Machine-learning estimates, not calculations

## cubic diamond (C), silver–sulfur defect pair (AgC–SC)
ML-predicted HSE06 results
E_bind for neutral pair from neutral constituents (positive = bound): 6.8 eV

## α-quartz O2Si [P3221], zinc–copper defect pair (Zn_Si–Cu_i)
estimated HSE06 results
E_bind for (Zn_Si–Cu_i)^-3 from Zn_Si^-2 + Cu_i^-1 (positive = bound): -0.28 eV

## corundum (Al2O3), arsenic–titanium defect pair (AsAl–TiAl)
surrogate HSE06 results
E_bind for (As_Al–Ti_Al)^+1 from As_Al^0 + Ti_Al^+1 (positive = bound): 0.42 eV

## Si [Fd-3m], Fe_i migration, diamond-cubic, charge state +2
surrogate HSE06 results
migration barrier: 0.79 eV

## hafnon (HfO4Si), titanium–nitrogen defect pair (Ti_Hf–N_i)
ML-estimated HSE06 results
remark: shallow levels aren't counted
(+2/+3) defect level below the bottom of the conduction band: 6.09 eV

## CSi [P63mc], diffusion of carbon-site manganese via carbon vacancies, 4H, charge state +1
estimated r2SCAN results
migration barrier: 5.41 eV

## wurtzite AlN, chlorine–chromium defect pair (Cl_i–Cr_i)
ML-predicted HSE06 results
E_bind for (Cl_i–Cr_i)^+1 from Cl_i^0 + Cr_i^+1 (positive = bound): 1.09 eV

## GaP [F-43m], diffusion of gallium-site tungsten via gallium vacancies, zinc-blende, charge state -2
ML-predicted r2SCAN results
migration barrier: 2.44 eV

## rutile SnO2 [P42/mnm], Ba on Sn's site next to C on O's site
ML-predicted HSE06 results
E_bind for neutral pair from neutral constituents (positive = bound): 5.71 eV

## wurtzite OZn, barium–iron defect pair (BaZn–FeZn)
ML-predicted HSE06 results
remark: shallow levels aren't counted
(+1/+2) defect level above the top of the valence band: 0.11 eV

## GaInO4Zn [P2/m], Te_i migration, ordered crystalline, charge state +2
estimated r2SCAN results
migration barrier: 1.11 eV

## monoclinic HfO2 [P21/c], tungsten–lithium defect pair (W_Hf–Li_i)
ML-predicted HSE06 results
remark: shallow levels aren't counted
(−2/0) defect level below the bottom of the conduction band: 0.55 eV